Task: estimate the ML-r²SCAN result for La5Ti3Ni [P1, no. 1].
Answer: predicted band gap 0.0 eV

Q: What does ML-GGA-PBEsol give for Zr2WCr6Pb [P4/mmm, no. 123]?
A: The modulus of rigidity is 70 GPa.